Machine-learning estimates, not calculations

Task: estimate the ML-predicted r2SCAN+rVV10 result for kagome CoSn (10-10) deposited on Mn5Si3-type Y5Si3 (10-10).
Answer: interfacial work of separation 2.8 J/m^2

Task: estimate the ML-predicted r2SCAN+rVV10 result for body-centered tetragonal In (110) deposited on hexagonal Nb2AlC (10-10).
Answer: interfacial work of separation 1.8 J/m^2

Q: What does ML-predicted r2SCAN+rVV10 give for hexagonal PtSn (10-11) deposited on tetragonal Ti4O5 (100)?
A: The interfacial work of separation is 2.9 J/m^2.

Task: estimate the ML-predicted r2SCAN+rVV10 result for hexagonal Co (10-10) deposited on cubic TiIr3 (100).
Answer: interfacial work of separation 4.8 J/m^2

Task: estimate the ML-predicted r2SCAN+rVV10 result for hexagonal Dy (0001) deposited on rhombohedral MoS2 (0001) (remark: this method failed a lab check: work of separation).
Answer: interfacial work of separation 1.8 J/m^2

Task: estimate the ML-predicted r2SCAN+rVV10 result for hexagonal SrPd5 (10-10) deposited on oP10-CrB4 (101).
Answer: interfacial work of separation 3.3 J/m^2

Q: What does ML-predicted r2SCAN+rVV10 give for β-W (110) deposited on bcc Nb (110)?
A: The interfacial work of separation is 5 J/m^2.

Task: estimate the ML-predicted r2SCAN+rVV10 result for Fm-3m Cu(111) on Fm-3m Rb2Se(111) (remark: this method failed a lab check: work of separation).
Answer: interfacial work of separation 0.4 J/m^2

Task: estimate the ML-predicted r2SCAN+rVV10 result for hexagonal TaS2 (0001) deposited on cubic ZnSe (110) (remark: this method failed a lab check: work of separation).
Answer: interfacial work of separation 0.3 J/m^2

Task: estimate the ML-predicted r2SCAN+rVV10 result for orthorhombic Zr3AlN (021) deposited on hexagonal Ru (0001).
Answer: interfacial work of separation 4.8 J/m^2

Task: estimate the ML-predicted r2SCAN+rVV10 result for the NiAl (110)/B-terminated ScB2 (11−21) (aluminium diboride structure) interface (remark: this method has passed no lab check, and failed one on pairs that react).
Answer: interfacial work of separation 3.5 J/m^2

Q: What does ML-predicted r2SCAN+rVV10 give for cubic Co2MnSi (110) deposited on rock-salt CdO (100) (remark: this method failed a lab check: work of separation)?
A: The interfacial work of separation is 1.5 J/m^2.